Estimated by a model fitted to DFT

Task: estimate the ML-r2SCAN+rVV10 result for hexagonal Ti2GaC(0001) deposited on bcc Cs(110).
Answer: work of separation W_sep 0.75 J/m2

Q: What does ML-r2SCAN+rVV10 give for orthorhombic W2C(010) deposited on tetragonal BaO2(110) (remark: this method failed a lab check: work of separation)?
A: The work of separation W_sep is 3.04 J/m2.

Q: What does ML-r2SCAN+rVV10 give for cubic YPt3(110) deposited on hexagonal Zr3Al3C5(0001)?
A: The work of separation W_sep is 4.14 J/m2.

Q: What does ML-r2SCAN+rVV10 give for Sb(0001)/AlF3(01−12) (rhombohedral trifluoride structure) (remark: this method failed a lab check: a work of adhesion's change between two substrates)?
A: The work of separation W_sep is 0.23 J/m2.

Task: estimate the ML-r2SCAN+rVV10 result for Pnma Li3PO4(100) on R-3m NaRhO2(10-14).
Answer: work of separation W_sep 0.88 J/m2

Q: What does ML-r2SCAN+rVV10 give for Fd-3m YRh2(110) on Fm-3m ScB12(100)?
A: The work of separation W_sep is 3.99 J/m2.

Task: estimate the ML-r2SCAN+rVV10 result for Ni(001)/TaN-terminated Ta2N(−12−11) (ε-Fe2N structure) (remark: this method has passed no lab check, and failed one on pairs that react).
Answer: work of separation W_sep 4.78 J/m2

Task: estimate the ML-r2SCAN+rVV10 result for tetragonal SnF4(001) deposited on cubic RbMnF3(100).
Answer: work of separation W_sep 0.38 J/m2